These calculated values have been blurred a little, so none is exact

Within approximate HSE06, a complex of a Sc_Hf substitution and a F_i interstitial in monoclinic HfO2 (remark: the host may rearrange around Sc_Hf–F_i(-1); Sc_Hf–F_i can rearrange into a lower defect) is found to have a -1/-2 thermodynamic level (from VBM) of 1.95 eV.